We used a machine-learned model to estimate what the named method would give for every value below; these are not calculations or measurements. Some random noise has been added.

In this work, the attachment energy (one extra neutral interstitial joining a neutral cluster, positive if bound) for a vacancy with four P on neighbouring lattice sites in diamond cubic Si after capturing an extra Zn atom between lattice sites at the estimated HSE06 level is about 4.3 eV.
The estimated HSE06 result for the full dissociation energy (cost of separating the cluster into a vacancy and individual dopants, all neutral) of the Ge2SeV complex in diamond cubic Si (#227) is 4.0 eV.
This section concerns a complex of a boron interstitial and germanium-site calcium in zinc-blende Si0.5Ge0.5 (ordered arrangement of the alloy atoms), whose binding energy (positive if they attract) (between neutral defects) in estimated HSE06 is about 3.4 eV.
As for Si-site P next to Ge-site In in zinc-blende SiGe (ordered alloy phase), the binding energy (positive if they attract) (between neutral defects) with estimated HSE06 comes out at 2.0 eV.
For the binding energy (neutral defects, energy cost of separating the pair) for Ag_i-Sc_i in diamond cubic elemental silicon (Fd-3m), the estimated HSE06 value is about 1.06 eV.
The short answer is that the estimated HSE06 interstitial trapping energy for the Mn interstitial attached to the vacancy-dopant cluster S2V in diamond cubic silicon (Fd-3m) (remark: all defects neutral) is about 2.3 eV.
The attachment energy (one extra neutral interstitial joining a neutral cluster, positive if bound) obtained with estimated HSE06 for a dopant-vacancy complex of composition As2V in diamond cubic silicon (Fd3̄m, No. 227) after capturing one Co atom in an interstitial position is 3.1 eV.
